Estimates, from a fitted model

# ML-estimated a-axis lattice constant [Å]
FeMn$_{3}$P$_{8}$O$_{16}$ (Fd$\bar{3}$m, No. 227) = 11.20
RbSnCl1.9Br1.1 (Pm-3m) = 5.250
ZrO$_{2}$F$_{6}$ (Ia$\bar{3}$, No. 206) = 8.34
molybdenum bismuth lead oxide Mo$_{2}$Bi$_{2}$PbO$_{9}$ (P4/mmm, No. 123) = 4.849
Eu0.475Zn0.475Fe4Sb12 (Im-3) = 9.75
titanium nitride fluoride (R$\bar{3}$m, No. 166) = 3.716
intermetallic YBiTl (P$\bar{6}$2m, No. 189) = 5.514
WS0.28Se1.72 (P63/mmc) = 3.253
intermetallic NbCo$_{3}$ (I4/mmm, No. 139) = 3.645
Hf3Si (Pm-3n) = 7.03
Hf4.992Si2.1744Pt0.2416Al0.592 (P63/mcm) = 8.11
CoFeSn (P63/mmc) = 4.675
SrI$_{0.95}$F$_{0.05}$Br (P4/nmm, No. 129) = 5.386
BaNdFe0.4Mn0.6CuO5.08 (P4/mmm) = 3.899
calcium gallium germanide CaGa$_{2}$Ge$_{2}$ (I4/mmm, No. 139) = 4.149
Ba2MnZn2As0.8P1.2O2 (I4/mmm) = 4.130
copper potassium telluride CuKTe$_{2}$ (P$\bar{3}$m1, No. 164) = 4.851
intermetallic Nb$_{3}$Pt$_{0.74}$Au$_{0.26}$ (Pm$\bar{3}$n, No. 223) = 5.369
sodium potassium iron fluoride Na$_{2}$KFeF$_{6}$ (Fm$\bar{3}$m, No. 225) = 8.68
GaSi (Pm-3m) = 4.271
barium lanthanum nickel phosphide Ba$_{1.2}$La$_{4.8}$Ni$_{6}$P$_{17}$ (I$\bar{4}$3m, No. 217) = 9.82
intermetallic Co$_{0.9}$Pt$_{0.1}$Ga$_{3}$Ru (Pm$\bar{3}$m, No. 221) = 5.308
sodium cerium arsenide NaCeAs$_{2}$ (P4/nmm, No. 129) = 4.414
EuHS (Fm$\bar{3}$m, No. 225) = 4.676
FeAsSSe$_{2}$ (R$\bar{3}$, No. 148) = 7.49
intermetallic Gd$_{4}$TlNi (F$\bar{4}$3m, No. 216) = 10.75
strontium cadmium rhenium oxide Sr$_{2}$CdReO$_{6}$ (I4/m, No. 87) = 6.283
AgPN2 (R-3m) = 4.708
strontium calcium titanium hydride SrCa$_{2}$Ti$_{2}$H$_{14}$ (I4/mmm, No. 139) = 5.748
intermetallic Ti$_{0.9}$Hf$_{0.1}$Ni$_{1.09}$Sn (F$\bar{4}$3m, No. 216) = 6.169
lanthanum cobalt aluminum sulfide La$_{3}$CoAlS$_{7}$ (P6$_{3}$, No. 173) = 10.19
KAl(CN)$_{4}$ (I4$_{1}$/a, No. 88) = 7.50